# A fitted model's guesses for real and hypothetical materials

When amorphous Lu51Ti29Y20 oxide is calculated with ML-r²SCAN with HSE06's shift (remark: a learned potential made the glass; this method failed a lab check), the predicted E_Tauc is 4.47 eV.
When glassy Ga10Sb12Se78 (at.%) is calculated with ML-r²SCAN with HSE06's shift (remark: a learned potential made the glass; this method failed a lab check), the predicted E_Tauc is 1.22 eV.
We ran ML-r²SCAN with HSE06's shift on glassy HfO2–SiO2–Al2O3 (74.7 mol% HfO2, 20 mol% SiO2, 5.3 mol% Al2O3) (remark: a learned potential made the glass; this method failed a lab check) and found that its predicted E_Tauc is 5.69 eV.
We ran ML-r²SCAN with HSE06's shift on amorphous Mg89Al11 oxide (remark: a learned potential made the glass; this method failed a lab check) and found that its predicted E_Tauc is 4.26 eV.
We ran ML-r²SCAN with HSE06's shift on glassy Ba0.48Hf0.29Zr0.12Si0.11O1.07N0.3 (remark: a learned potential made the glass; this method failed a lab check) and found that its predicted E_Tauc is 3.70 eV.
When glassy Hf0.48Sc0.33Sr0.19O0.96N0.45 is calculated with ML-r²SCAN with HSE06's shift (remark: a learned potential made the glass; this method failed a lab check), the predicted E_Tauc is 3.59 eV.
We ran ML-r²SCAN with HSE06's shift on glassy Si0.53B0.47O0.85N0.61 (remark: a learned potential made the glass; this method failed a lab check) and found that its predicted E_Tauc is 5.17 eV.
We ran ML-r²SCAN with HSE06's shift on melt-quenched amorphous Ga37Nb36Zn27 (at.%) (remark: a learned potential made the glass; this method failed a lab check) and found that its predicted E_Tauc is 2.54 eV.
We ran ML-r²SCAN with HSE06's shift on amorphous W20Sb7Se48Te25 (remark: a learned potential made the glass; this method failed a lab check) and found that its predicted E_Tauc is 1.24 eV.
When glassy Ag18Ge46Te36 (at.%) is calculated with ML-r²SCAN with HSE06's shift (remark: a learned potential made the glass; this method failed a lab check), the predicted E_Tauc is 0.27 eV.
When glassy Ta2O5–Y2O3 (57 mol% Ta2O5, 43 mol% Y2O3) is calculated with ML-r²SCAN with HSE06's shift (remark: a learned potential made the glass; this method failed a lab check), the predicted E_Tauc is 4.92 eV.
We ran ML-r²SCAN with HSE06's shift on glassy ZrO2–WO3 (76 mol% ZrO2, 24 mol% WO3) (remark: a learned potential made the glass; this method failed a lab check) and found that its predicted E_Tauc is 4.21 eV.
When amorphous Zr94Si6 oxide is calculated with ML-r²SCAN with HSE06's shift (remark: a learned potential made the glass; this method failed a lab check), the predicted E_Tauc is 5.10 eV.
We ran ML-r²SCAN with HSE06's shift on glassy Nb0.71Si0.29O1.96N0.27 (remark: a learned potential made the glass; this method failed a lab check) and found that its predicted E_Tauc is 3.78 eV.
We ran ML-r²SCAN with HSE06's shift on glassy Al2O3–HfO2–SiO2–CaO (42.9 mol% Al2O3, 28.6 mol% HfO2, 18.6 mol% SiO2, 10 mol% CaO) (remark: a learned potential made the glass; this method failed a lab check) and found that its predicted E_Tauc is 6.02 eV.
When amorphous Si57Ge22Mg21 oxide is calculated with ML-r²SCAN with HSE06's shift (remark: a learned potential made the glass; this method failed a lab check), the predicted E_Tauc is 5.34 eV.
We ran ML-r²SCAN with HSE06's shift on glassy Ge17As16Se67 (at.%) (remark: a learned potential made the glass; this method failed a lab check) and found that its predicted E_Tauc is 1.74 eV.
When glassy Ga28S72 (at.%) is calculated with ML-r²SCAN with HSE06's shift (remark: a learned potential made the glass; this method failed a lab check), the predicted E_Tauc is 2.22 eV.
We ran ML-r²SCAN with HSE06's shift on glassy TeO2–ZnO–Al2O3 (63.2 mol% TeO2, 31.6 mol% ZnO, 5.3 mol% Al2O3) (remark: a learned potential made the glass; this method failed a lab check) and found that its predicted E_Tauc is 3.75 eV.
When amorphous Co66Ti34 oxide is calculated with ML-r²SCAN with HSE06's shift (remark: a learned potential made the glass; this method failed a lab check), the predicted E_Tauc is 3.84 eV.
When melt-quenched amorphous In72Hf28 (at.%) is calculated with ML-r²SCAN with HSE06's shift (remark: a learned potential made the glass; this method failed a lab check), the predicted E_Tauc is 1.89 eV.
When glassy Ge42Si27Se31 (at.%) is calculated with ML-r²SCAN with HSE06's shift (remark: a learned potential made the glass; this method failed a lab check), the predicted E_Tauc is 0.90 eV.
When glassy P0.89Si0.11O2N0.3 is calculated with ML-r²SCAN with HSE06's shift (remark: a learned potential made the glass; this method failed a lab check), the predicted E_Tauc is 6.47 eV.
We ran ML-r²SCAN with HSE06's shift on amorphous Si53Ca35Zn12 oxide (remark: a learned potential made the glass; this method failed a lab check) and found that its predicted E_Tauc is 5.52 eV.